Properties predicted by machine learning for possibly hypothetical materials

monoclinic AgPd3S4 (P2/m, #10) by ML-r²SCAN → θ_Debye 257 K
orthorhombic Br3Cs2Cu (Pnma, #62) by ML-r2SCAN + SOC → spin-splitting parameter α of the valence band 0.0000 eV Å
Zr2WSO6 (Cmm2) by ML-r²SCAN → max. coupling kt² 1.76 %
hexagonal ordered AlIn1.5Ga0.5Ag2 (P-6m2, #187) by ML-r²SCAN → electronic density of states at the Fermi level N(EF) 0.329 per eV per atom